At the ML-r2SCAN level, La15Sc42ZnC7O9 (P3m1) shows a modulus of elasticity in shear of 39.3 GPa. According to ML-r2SCAN+rVV10, a film of monoclinic TaAs2(20-1) on cubic InP(110) (remark: this method failed a lab check) has an interface separation energy of 1.06 J/m^2. At the ML-PBEsol level, Ti4CoGe8 (Pmm2, orthorhombic) shows a bulk modulus of 130 GPa. According to ML-r2SCAN, a CuMo gate electrode on SiO2 (remark: a learned potential made the glass; this method failed a lab check) has an eWF of 3.98 eV. According to ML-HSE06, silicon on the vanadium site in Zn2VN3 (Cmc21, orthorhombic) (remark: further charges may be stable) has an E(0/-) - E_VBM of 0.29 eV. According to ML-r2SCAN, amorphous silicon boron oxynitride (Si0.75B0.25O1.163N0.475) (remark: a learned potential made the glass) has a zero-frequency dielectric constant of 4.64. According to ML-r2SCAN+U, CaSc2Cu2F12 (P4/mmm, tetragonal) has an effective mass of holes of 8.7 m0. According to ML-r2SCAN, Na7CaSi8O7N9 (P1, triclinic) has a r2SCAN-calculated ε_inf of 3.12. At the ML-r2SCAN+rVV10 level, a-Si0.7Y0.23B0.07O1.85 (remark: a learned potential made the glass) shows a ΔE_f of -3.13 eV/atom. At the ML-r2SCAN with HSE06's shift level, a-Te0.51Ge0.29Si0.2 (remark: a learned potential made the glass; this method failed a lab check) shows a predicted E_Tauc of 0.69 eV. According to ML-r2SCAN, GaAlTiO5 (Pnma, orthorhombic) has an effective mass of electrons of 3.2 m0. According to ML-r2SCAN with hybrid band edges, amorphous Si0.6Al0.4O0.72N0.72 on monolayer MoS2 (remark: a learned potential made the glass; this method failed a lab check) has an electron tunneling barrier of 2.17 eV.